Properties predicted by machine learning for known or invented materials (not first-principles results):

With ML-r2SCAN, we obtain for Mg7Si2B10 (P2/m) an elastic stiffness constant C12 of 52 GPa. With ML-r2SCAN, we obtain for LiZn2InSe4 (I-42m) (T = 300 K) a C_V of 1.59 MJ/(m³ K). With ML-r2SCAN+rVV10, we obtain for melt-quenched amorphous aluminum silicon oxynitride (Si/(Al+Si) = 0.31, N/(N+O) = 0.12) (remark: a learned potential made the glass) a mean number of nearest neighbours around a cation of 4.33. With ML-r2SCAN, we obtain for YCu3Sc2S6 (Pnma) an effective mass of electrons along the crystallographic c axis of 1.76 mₑ.